Surrogate-model predictions

According to surrogate HSE06, the S_{O}-Sc_{Si} associate in alpha-quartz SiO2 has a binding energy (positive if they attract) (S_O(+1) + Sc_Si(+1) → S_O–Sc_Si(+2)) of 3.94 eV.

According to ML-predicted HSE06, the As_{Sn}-Cl_{O} associate in tetragonal SnO has a binding energy (positive if they attract) (between neutral defects) of 0.78 eV.

At the surrogate HSE06 level, Si on C's site next to W on Si's site in 4H-SiC (P63mc) shows a binding energy (positive if they attract) (between neutral defects) of 0.86 eV.

According to surrogate HSE06, a pair made of Zr-site Sr and a vanadium interstitial in baddeleyite (ZrO2) has a binding energy (positive if they attract) (Sr_Zr(-2) + vanadium_i(+1) → Sr_Zr–vanadium_i(-1)) of 0.78 eV.

According to ML-HSE06, the Ca_{Al}-Mn_{Al} associate in 2H-AlN has a binding energy (positive if they attract) (Ca_Al(0) + Mn_Al(+2) → Ca_Al–Mn_Al(+2)) of 0.37 eV.

According to estimated HSE06, the La_{Zr}-Te_{O} associate in monoclinic HfZrO4 (Pc, monoclinic) (chemically ordered alloy) has a binding energy (positive if they attract) (La_Zr(-1) + Te_O(+2) → La_Zr–Te_O(+1)) of 0.89 eV.

According to estimated HSE06, the Cu_{i}-F_{i} associate in monoclinic HfO2 has a binding energy (positive if they attract) (Cu_i(+2) + F_i(-1) → Cu_i–F_i(+1)) of 0.86 eV.

At the surrogate HSE06 level, the Be_{Si}-Ga_{Si} associate in β-Si3N4 shows a binding energy (positive if they attract) (Be_Si(-2) + Ga_Si(-1) → Be_Si–Ga_Si(-3)) of -1.26 eV.

At the ML-HSE06 level, the Fe_{Si}-H_{i} associate in zircon-type HfSiO4 shows a binding energy (positive if they attract) (Fe_Si(-1) + H_i(+1) → Fe_Si–H_i(0)) of 0.88 eV.

At the ML-predicted HSE06 level, Ta on Al's site next to Ta on Al's site in alpha-Al2O3 (R-3c) shows a binding energy (positive if they attract) (Fermi level at the valence band's top) of -1.59 eV.

According to ML-estimated HSE06, Zr on B's site next to a vacancy of N in BN (F-43m) has a binding energy (positive if they attract) (Zr_B(+1) + v_N(+1) → Zr_B–v_N(+2)) of 1.42 eV.

According to surrogate HSE06, La on Ga's site next to W on Zn's site in InGaZnO4 (P2/m) (an ordered alloy) has a binding energy (positive if they attract) (La_Ga(0) + W_Zn(+3) → La_Ga–W_Zn(+3)) of 0.09 eV.

At the ML-predicted HSE06 level, the Ga_{As}-Re_{Ga} associate in zinc-blende GaAs shows a binding energy (positive if they attract) (Ga_As(0) + Re_Ga(+1) → Ga_As–Re_Ga(+1)) of 1.32 eV.

At the estimated HSE06 level, the Fe_{Ga}-F_{i} associate in β-Ga2O3 (C2/m, monoclinic) shows a binding energy (positive if they attract) (Fe_Ga(0) + F_i(0) → Fe_Ga–F_i(0)) of 0.28 eV.

At the estimated HSE06 level, F on O's site next to Ni on In's site in bixbyite In2O3 (Ia-3) shows a binding energy (positive if they attract) (Fermi level at the host's own trapped hole's level) of -0.45 eV.

At the estimated HSE06 level, Be on Ga's site next to Te on N's site in wurtzite GaN (P63mc) shows a binding energy (positive if they attract) (Be_Ga(0) + Te_N(+2) + h⁺ → Be_Ga–Te_N(+3)) of 2.19 eV.